In place of calculations or measurements, all entries below give a machine-learned model's estimate of what the named method would yield. Some random noise has been added.

Q: What is the estimated HSE06 hybrid DFT binding energy (neutral defects, isolated defects minus complex) for a H–Sc defect pair (H_Se–Sc_i) in 2H-WSe2? A: 2.0 eV.
System: a vacant site bordered by one Ga in substitutional positions in diamond cubic Si with the Cu_i defect attached; functional: estimated HSE06 hybrid DFT; interstitial detachment energy (cost of moving the added interstitial far from the cluster, all species neutral): 3.55 eV.
For a system consisting of In (101) bonded to ZnO (11-20) with Ti at an areal density of 12.9 nm^-2 in between (remark: not checked against measurements), the estimated r2SCAN meta-GGA relaxed work of separation is 0.9 J/m².
With the estimated HSE06 hybrid DFT functional, the binding energy (positive if they attract) (between neutral defects) for the complex formed by a Mo interstitial defect and a substitutional C dopant in Si-I works out to 0.0 eV.
Evaluating the binding energy of the complex for neutral defects (isolated defects minus complex) for Ni on Ge's site next to O on Si's site in zinc-blende SiGe (F-43m, an ordered alloy) with estimated HSE06 hybrid DFT gives 1.97 eV.
Estimated binding energy (positive if they attract) (between neutral defects) for Ta replacing Ga complexed with a Ga-site vacancy in gallium mononitride (GaN) (estimated HSE06 hybrid DFT): 3.38 eV.
The value we adopt for the estimated r²SCAN+rVV10 relaxed work of separation (cost per unit area of detaching the film, with the impurity on the more favourable face) of Ti (0001) bonded to TiB (210) with 1.3e15 atoms/cm² of Al in between (remark: this method has passed no lab check, and failed one on pairs that react) is about 3.88 J/m².
The entry for a Zr interstitial next to a Li interstitial in antiferrodistortive strontium titanate records the estimated HSE06 hybrid DFT binding energy of the complex (neutral pair from neutral constituents, positive = bound) as -0.1 eV.
The estimated HSE06 hybrid DFT number for the binding energy (positive if they attract) (between neutral defects) of As on Ge's site next to interstitial Na in zinc-blende SiGe (F-43m, an ordered alloy) is about 0.0 eV.
